| Formula | Symmetry | System | Theory | Remark | Result |
|---|---|---|---|---|---|
| CaLaO(BO3) | Pnma | (001) surface | ML-DFT-r2SCAN | - | valence band maximum below the vacuum level 5.21 eV |
| orthorhombic SbNF2 | Cmc21 | fluorine vacancy | ML-DD-RSH-CAM | further charges may be stable | (0/-) charge transition level above the VBM 4.35 eV |